Machine-learning estimates, not calculations

Calculations on Th(111) [Fm-3m] covered by Ag3Sn(100) [Pmmn] with ML-r²SCAN+rVV10 yield a separation work of 2.3 J/m².

Calculations on Pnma SrNbO3(100) on Cmc21 ZrGeTe4(010) with ML-r²SCAN+rVV10 (remark: this method failed a lab check: work of separation) yield a separation work of 1.3 J/m².